Predictions of a model fitted to DFT

With ML-DFT-r2SCAN, we obtain for the (101) surface of MnAl2 (Pnma) an E_surf of 1.46 J/m².
Calculations on the (110) facet of silver gallium indium sulfide (AgGaIn₄S₈) (F4̄3m, No. 216) with ML-DFT-r2SCAN yield an E_surf of 0.44 J/m².